Estimated by a model fitted to DFT

* Na(110) on TaB(101) (CrB structure): ML-estimated r²SCAN+rVV10 (remark: this method has passed no lab check, and failed one on pairs that react) work of separation 1.4 J/m2
* Bi2GeTe4 (0001) grown on NaNO3 (0001): ML-estimated r²SCAN+rVV10 work of separation 0.2 J/m2